Q: What does ML-r²SCAN+rVV10 give for a LiCl (100)/Bi (0001) junction (remark: this method failed a lab check)?
A: The work per unit area to separate the interface into two free surfaces is 0.25 J/m².

Q: What does ML-r²SCAN+rVV10 give for In4SnSe2S6 (space group Cm) (remark: without LO-TO splitting)?
A: The ω$_{max}$(Γ) is 333 cm⁻¹.

Task: estimate the ML-HSE06 with spin–orbit coupling result for the AlSb$_{0.625}$As$_{0.375}$/GaSb heterojunction, coherently strained to (001)-oriented InP (remark: this method failed a lab check).
Answer: valence band lineup (AlAs$_{0.375}$Sb$_{0.625}$ measured from GaSb) -0.78 eV

Task: estimate the ML-r2SCAN result for TaCr$_{3}$N$_{6}$ (space group Pmc2$_{1}$, no. 26).
Answer: predicted band gap 0.00 eV

Q: What does ML-HSE06 with spin–orbit coupling give for the GaP$_{0.9375}$As$_{0.0625}$/GaP$_{0.5625}$As$_{0.4375}$ heterojunction, coherently strained to (110)-oriented Al$_{0.6875}$Ga$_{0.3125}$P (remark: this method failed a lab check)?
A: The conduction band lineup (GaAs$_{0.4375}$P$_{0.5625}$ measured from GaAs$_{0.0625}$P$_{0.9375}$) is -0.07 eV.

Q: What does ML-r²SCAN+rVV10 give for Ag2CdSnO3S (space group Cm)?
A: The effective hole mass is 1.37 m0.

Q: What does ML-RPBE give for the (111) facet of CoRhIr$_{2}$ (space group Fm$\bar{3}$m, no. 225)?
A: The RPBE adsorption energy of S is -1.89 eV.

Task: estimate the ML-r²SCAN+rVV10 result for non-crystalline 71ZnO–23SiO$_{2}$–6HfO$_{2}$ (mol%) (remark: a learned potential made the glass).
Answer: formation energy -2.16 eV per atom

Task: estimate the ML model of a dielectric-dependent hybrid with spin–orbit coupling result for the SrGe$_{0.25}$Sn$_{0.75}$O$_{3}$/Sr$_{0.5}$Pb$_{0.5}$Hf$_{0.75}$Ge$_{0.25}$O$_{3}$ heterojunction, coherently strained to (001)-oriented SrZr$_{0.5}$Sn$_{0.5}$O$_{3}$ (remark: this method failed a lab check).
Answer: valence band lineup (SrSn$_{0.75}$Ge$_{0.25}$O$_{3}$ measured from Sr$_{0.5}$Pb$_{0.5}$Hf$_{0.75}$Ge$_{0.25}$O$_{3}$) -1.16 eV

Q: What does ML-r²SCAN+rVV10 give for C$_{11}$H$_{20}$Bi$_{2}$O$_{2}$ (space group Pm$\bar{3}$m, no. 221)?
A: The electron band mass is 1.48 m0.

Task: estimate the ML-r2SCAN result for non-crystalline 48.3Al$_{2}$O$_{3}$–18.3Sc$_{2}$O$_{3}$–33.3SiO$_{2}$ (mol%) (remark: a learned potential made the glass).
Answer: predicted bandgap with tail states 4.28 eV

Task: estimate the ML-r²SCAN+rVV10 result for a NbGa$_{3}$ (112)/BAs (110) junction (remark: this method failed a lab check).
Answer: work per unit area to separate the interface into two free surfaces 1.75 J/m²

Q: What does ML-r2SCAN give for the (021) facet of Ta$_{2}$O$_{5}$ (space group Cmcm, no. 63)?
A: The IP is 7.64 eV.

Task: estimate the ML-r2SCAN result for ScIn3 on ZnO(0001).
Answer: interface energy per unit area -2.97 J/m²

Q: What does ML-r2SCAN give for a dilute Se solute in Al (space group P63/mmc)?
A: The heat of solution with respect to the pure elemental solute is 0.98 eV.

Task: estimate the ML-r2SCAN result for AuTa on amorphous HfSiO4 (remark: a learned potential made the glass; this method failed a lab check).
Answer: EWF 4.47 eV

Task: estimate the ML-r2SCAN result for Mn$_{3}$Ga$_{3}$Ni$_{10}$ (space group P2/c, no. 13) (remark: without LO-TO splitting).
Answer: ω$_{max}$(Γ) 299 cm⁻¹

Q: What does ML-r2SCAN give for NbV2Mo6 (space group P-1)?
A: The bulk elastic modulus is 243 GPa.

Task: estimate the ML-r2SCAN result for the (210) facet of Li$_{3}$OF (space group Pm$\bar{3}$m, no. 221).
Answer: surface energy 0.79 J/m²

Q: What does ML-r²SCAN+U give for AcBiOTe$_{2}$ (space group P4/nmm, no. 129)?
A: The modulus of rigidity (G) is 19.8 GPa.

Q: What does ML-HSE06 with spin–orbit coupling give for the Ga$_{0.75}$In$_{0.25}$As/In$_{0.0625}$Ga$_{0.9375}$As$_{0.25}$Sb$_{0.75}$ heterojunction, coherently strained to (001)-oriented In$_{0.125}$Al$_{0.875}$Sb (remark: this method failed a lab check)?
A: The conduction band lineup (In$_{0.0625}$Ga$_{0.9375}$As$_{0.25}$Sb$_{0.75}$ measured from In$_{0.25}$Ga$_{0.75}$As) is 0.49 eV.

Q: What does ML-r2SCAN give for a TaGe$_{2}$ contact to α-Ga$_{2}$O$_{3}$ (0001)?
A: The interface energy per unit area is 1.03 J/m².

Task: estimate the ML-HSE06 with spin–orbit coupling result for the GaP$_{0.0625}$As$_{0.9375}$/Ga$_{0.25}$In$_{0.75}$P heterojunction, coherently strained to (110)-oriented Ge (remark: this method failed a lab check).
Answer: conduction band lineup (In$_{0.75}$Ga$_{0.25}$P measured from GaAs$_{0.9375}$P$_{0.0625}$) -0.03 eV

Q: What does ML-r²SCAN+rVV10 give for amorphous Co45Al41P14 oxide (remark: a learned potential made the glass)?
A: The formation energy is -2.55 eV per atom.